formula  method  remark  W_sep [J m-2]
interface between nickel monoaluminide (110) and lanthanum indate (100) (orthorhombic perovskite structure)  ML-r²SCAN+rVV10  this method failed a lab check  1.80
interface between CuZn(110) and Hf-ended strontium hafnate (101) (orthorhombic perovskite structure)  ML-r²SCAN+rVV10  this method failed a lab check  1.16
AgMg(110) on ZrO2(001) (tetragonal zirconia structure)  ML-r²SCAN+rVV10  this method failed a lab check  1.14
interface between zinc(0001) and yttrium fluoride (111) (β-YF3 structure)  ML-r²SCAN+rVV10  this method failed a lab check  0.38
interface between aluminum(111) and aluminum fluoride (11−20) (rhombohedral trifluoride structure)  ML-r²SCAN+rVV10  this method failed a lab check  0.23
Ir(001) on N-ended Ta2N(−12−11) (ε-Fe2N structure)  ML-r²SCAN+rVV10  this method failed a lab check  4.91
interface between zinc(0001) and BaO-ended barium stannate (001) (cubic perovskite structure)  ML-r²SCAN+rVV10  this method failed a lab check  0.69
Sb(0001) on MgGa2O4(001) (spinel structure)  ML-r²SCAN+rVV10  this method failed a lab check  0.36
interface between chromium(110) and nickel disilicide (110) (fluorite structure)  ML-r²SCAN+rVV10  this method failed a lab check  3.90
interface between potassium(110) and lanthanum scandate (001) (orthorhombic perovskite structure)  ML-r²SCAN+rVV10  this method failed a lab check  0.44
interface between zinc(0001) and lanthanum oxybromide (001) (matlockite structure)  ML-r²SCAN+rVV10  this method failed a lab check  0.28
interface between rhodium(111) and vanadium monoboride (101) (CrB structure)  ML-r²SCAN+rVV10  this method failed a lab check  4.97